Learned estimates of DFT results for materials that may not exist.

We ran ML-r2SCAN+rVV10 on Al2 Se4 Zn1 (Pmm2) (temp. 300 K) and found that its isotopically pure lattice thermal conductivity is 10.2 W/mK.

When Ag1 Si1 Te2 (Pc) (temp. 300 K) is calculated with ML-r2SCAN+rVV10, the isotopically pure lattice thermal conductivity is 0.51 W/mK.